Surrogate-model predictions

ML-estimated r2SCAN+rVV10 predicts that zirconium trialuminide (001) on top of tetragonal lead titanate (100) (remark: this method failed a lab check: work of separation) has a W_sep of 2.23 J m⁻².

ML-estimated r2SCAN+rVV10 gives the interface between platinum (111) and TaN-ended tantalum nitride (11−21) (ε-TaN structure) (remark: this method has passed no lab check, and failed one on pairs that react) a W_sep of 3.84 J m⁻².

ML-estimated r2SCAN+rVV10 gives tungsten disilicide (001) on top of cubic lanthanum (111) a W_sep of 3.49 J m⁻².

ML-estimated r2SCAN+rVV10 gives cobalt monoboride (110) on top of ditantalum boride (001) a W_sep of 5.94 J m⁻².